Predictions of a model fitted to DFT for known or invented materials (not simulated directly).

ML-r2SCAN predicts that Y$_2$TaNbC$_3$ (#8) has a plasma energy ħω_p of 2.98 eV. ML-r2SCAN predicts that CaLa$_2$Pt$_9$ (#123) has a plasma energy ħω_p of 4.17 eV. ML-r2SCAN+rVV10 gives AuMg$_3$P (#12) a plasma energy ħω_p of 3.85 eV. ML-r2SCAN gives YInNiZn (#216) a plasma energy ħω_p of 4.65 eV.